ML-r²SCAN+rVV10 with HSE06 band edges predicts that the Cmcm CaAg (111)/F-43m AlAs (110) interface (remark: this method failed a lab check) has an n-SBH of 0.77 eV. ML-r²SCAN+rVV10 with HSE06 band edges gives I4/mcm CuAl2(101) on I4/m Ga2Te5(100) (remark: this method failed a lab check) an n-SBH of 0.72 eV. ML-r²SCAN+rVV10 with HSE06 band edges predicts that the P6$_3$/mmc Ru (0001)/R-3m RbLuS$_2$ (0001) interface, lattice match 2 (remark: this method failed a lab check) has an n-SBH of 3.01 eV. ML-r²SCAN+rVV10 with HSE06 band edges predicts that the Fm-3m Al (100)/Pc Ag$_2$ZnSiS$_4$ (010) interface (remark: this method failed a lab check) has an n-SBH of 1.11 eV. ML-r²SCAN+rVV10 with HSE06 band edges gives I4/mmm Y2BiO2(101) on R-3m Ge4As2Te7(0001) (remark: this method failed a lab check) an n-SBH of -0.02 eV. ML-r²SCAN+rVV10 with HSE06 band edges predicts that Pm-3m NdCd(110) on F-43m InAs(100) (remark: this method failed a lab check; 4f levels left out) has an n-SBH of -0.35 eV. ML-r²SCAN+rVV10 with HSE06 band edges predicts that I4/mmm ZrAl3(001) on P4/nbm BaAl2Te4(100) (remark: this method failed a lab check) has an n-SBH of 0.42 eV. ML-r²SCAN+rVV10 with HSE06 band edges gives the P6$_3$/mmc WB$_2$ (0001)/Fd-3m Ge (111) interface (remark: this method failed a lab check) an n-SBH of 0.60 eV. ML-r²SCAN+rVV10 with HSE06 band edges predicts that the Pm-3m ScPt (110)/Pm-3m SrZrO$_3$ (100) interface (remark: this method failed a lab check) has an n-SBH of 0.92 eV. ML-r²SCAN+rVV10 with HSE06 band edges predicts that Fd-3m YPt2(111) on Fm-3m MgSe(100), fit 2 (remark: this method failed a lab check) has an n-SBH of 0.46 eV. ML-r²SCAN+rVV10 with HSE06 band edges gives the Pm-3m NdZn (111)/P6$_3$/mmc MoS$_2$ (0001) interface (remark: this method failed a lab check; 4f levels left out) an n-SBH of 0.46 eV. ML-r²SCAN+rVV10 with HSE06 band edges predicts that the Fm-3m Co (100)/P-3m1 HfS$_2$ (0001) interface (remark: this method failed a lab check) has an n-SBH of 0.26 eV.